Predictions of a model fitted to DFT for known or invented materials (not calculations).

At the ML-r²SCAN+rVV10 level, LiGa(111) on top of SmRh(111) (remark: this method failed a lab check) shows a work of separation of 2.58 J/m^2. According to ML-r²SCAN+rVV10, AlGdBa3S6 [R-3c] (300 K) has a monoisotopic lattice thermal conductivity of 2.36 W/mK. At the ML-r2SCAN level, Ga2BN3 [Cmc21] shows a r2SCAN-calculated ε_inf of 5.22. At the ML-r²SCAN+rVV10 level, monolayer GeSe on Pt3Sn(111) shows a work per unit area to rigidly separate the interface of 1.69 J/m^2. According to ML-r²SCAN+rVV10, Pa2RbNaS6 [Fm-3m] has a rigidity modulus of 28.7 GPa. At the ML-r2SCAN level, the dilute limit of Cr doping in ruthenium metal [P63/mmc] shows a heat of solution ΔH_sol from the pure element of 0.19 eV. At the ML-r²SCAN+rVV10 level, silicon arsenide [P21/m] (remark: without LO-TO splitting) shows a highest Γ-point phonon frequency of 509 1/cm. According to ML-r²SCAN+U, Mo31O48Te [R3] has an effective mass of a hole (m*h) of 13.1 m_0. At the ML-r2SCAN level, Au2Al3Y2 [P6/mmm] shows an incompressibility of 99 GPa. According to ML-HSE06+SOC, the InAlAs (In content 75%)/GaSb heterojunction, pseudomorphic on InP(001) (remark: this method failed a lab check) has a VBM of In0.75Al0.25As relative to GaSb of -0.91 eV. According to ML-r²SCAN+U+rVV10, VSc5Ni2O12 [I212121] has a predicted electronic band gap of 1.82 eV. At the ML-r2SCAN level, Zn3Ge2Au7 [P4/nmm] shows a predicted electronic band gap of 0.00 eV. At the ML model of a dielectric-dependent hybrid+SOC level, β-Al1.25Ga0.75O3/β-Al0.75In0.5Ga0.75O3 on β-Al1.25Ga0.75O3(−201) (remark: this method failed a lab check) shows a CBM of β-Al0.75In0.5Ga0.75O3 relative to β-Al1.25Ga0.75O3 of -1.07 eV. At the ML model of the study of adsorption in HSE06+D4 (starting from r²SCAN's structures) level, the (010) surface of CuMnNbS4 [Imm2] shows a HSE06+D4 adsorption energy of oxygen of 1.41 eV. At the ML-r2SCAN level, Au3Pt3Ga6Zn8Ca4 [P3121] shows a predicted electronic band gap of 0.00 eV. At the ML-r2SCAN level, Sc8H4CN3 [P2/c] shows a formation energy of -1.24 eV per atom. According to ML-r²SCAN+rVV10, OsAg2Cl4F2 (201) [C2/m] has a surface energy per unit area of 0.21 J/m^2. At the ML-r²SCAN+rVV10 level, VSb2Te4 (0001) [R-3m] shows a surface energy per unit area of 0.16 J/m^2. At the ML-r2SCAN level, FePd [Pnma] shows a direction-averaged coefficient of linear thermal expansion (CLTE) at 300 K of 13.7 ×10⁻⁶ K⁻¹. According to ML-r²SCAN+rVV10, the Ce(001)–baddeleyite-structured ZrO2(−111) interface (remark: this method failed a lab check) has a work of separation of 1.77 J/m^2. According to ML-HSE06, VSn2BO6 [Pna21] has a predicted electronic band gap of 2.10 eV. According to ML-r²SCAN+rVV10, PtAl(100) on top of Hf3Ge(100) (remark: this method failed a lab check) has a work of separation of 3.48 J/m^2. According to ML-r²SCAN+rVV10, amorphous Hf85Mg8Al7 oxide (remark: a learned potential made the glass) has a dens. of 8.87 g/cm3. At the ML-r2SCAN level, amorphous SiO2/HfO2 with an oxide layer of Sn, at 10.9×10¹⁴ cations/cm² (remark: a learned potential made the glass; this method failed a lab check; the HfO2 is largely crystalline) shows a shift in threshold voltage of -0.016 V.